Estimates for ideal, clean interfaces

We ran ML-estimated r²SCAN+rVV10 on a film of Ce(111) on WO₃(001) (remark: this method failed a lab check: a work of adhesion's change between two substrates) and found that its separation work is 3.08 J/m2.
We ran ML-estimated r²SCAN+rVV10 on a film of In(101) on GaPO₄(011̄2) (remark: this method failed a lab check: a work of adhesion's change between two substrates) and found that its separation work is 0.31 J/m2.
When the cubic Ge(111)/antifluorite Mg₂Si(111) interface is calculated with ML-estimated r²SCAN+rVV10, the ideal work of separation (W_sep) is 1.27 J/m2.
When the cubic ScSe(100)/hexagonal LaZn₅(0001) interface is calculated with ML-estimated r²SCAN+rVV10, the ideal work of separation (W_sep) is 1.36 J/m2.
We ran ML-estimated r²SCAN+rVV10 on the cubic HfRu(110)/cubic ScPt(110) interface and found that its ideal work of separation (W_sep) is 4.19 J/m2.
We ran ML-estimated r²SCAN+rVV10 on the monoclinic ZrTe₃(001)/cubic Si(100) interface (remark: this method failed a lab check: work of separation) and found that its ideal work of separation (W_sep) is 1.05 J/m2.
When the cubic K₂SnCl₆(111)/xenotime TbPO₄(100) interface is calculated with ML-estimated r²SCAN+rVV10, the ideal work of separation (W_sep) is 0.55 J/m2.
We ran ML-estimated r²SCAN+rVV10 on the orthorhombic SrSn(010)/trigonal Ta₂C(101̄0) interface and found that its ideal work of separation (W_sep) is 2.23 J/m2.
When the orthorhombic Ba₃P₄(010)/rock-salt KH(110) interface is calculated with ML-estimated r²SCAN+rVV10, the ideal work of separation (W_sep) is 0.56 J/m2.
We ran ML-estimated r²SCAN+rVV10 on a film of Re(0001) on Al-terminated Ta₂AlC(0001) (remark: this method has passed no lab check, and failed one on pairs that react) and found that its separation work is 4.29 J/m2.
When the CsCl-type NdHg(100)/cubic ScAl₃(110) interface is calculated with ML-estimated r²SCAN+rVV10, the ideal work of separation (W_sep) is 2.36 J/m2.
We ran ML-estimated r²SCAN+rVV10 on Fm-3m ThP(100) on I41md NbAs(001) and found that its ideal work of separation (W_sep) is 2.83 J/m2.
We ran ML-estimated r²SCAN+rVV10 on the CsCl-type NdHg(100)/hexagonal VB₂(101̄1) interface and found that its ideal work of separation (W_sep) is 2.88 J/m2.
We ran ML-estimated r²SCAN+rVV10 on the hcp Er(101̄0)/hexagonal Tm(101̄0) interface and found that its ideal work of separation (W_sep) is 2.48 J/m2.
We ran ML-estimated r²SCAN+rVV10 on the cubic InP(100)/tetragonal SnO(001) interface and found that its ideal work of separation (W_sep) is 0.46 J/m2.
We ran ML-estimated r²SCAN+rVV10 on TiAl(101) on TiO2-ended SrTiO3(001) (cubic perovskite structure) (remark: this method failed a lab check: a work of adhesion's change between two substrates) and found that its separation work is 2.16 J/m2.